Predictions of a model fitted to DFT for known or invented materials

an ML model of a dielectric-dependent hybrid with spin–orbit coupling run on LaGaO3/LaAl0.75Y0.25O3 heterostructure (substrate: KTa0.5Nb0.5O3(001)) (remark: this method failed a lab check) finished: hole barrier from the first layer into the second = -0.03 eV
ML-r²SCAN+U run on MnIrO3 in R3c finished: estimated band gap = 0.00 eV